# Properties predicted by machine learning for real and hypothetical materials (not calculations)

We ran ML-r²SCAN on ordered Bi2Te2.5S0.5 in C2/m and found that its conduction-band effective mass is 0.198 mₑ.

We ran ML-r²SCAN on Sc3Ru2Si3 in Cmcm and found that its ΔHf is -0.92 eV atom⁻¹.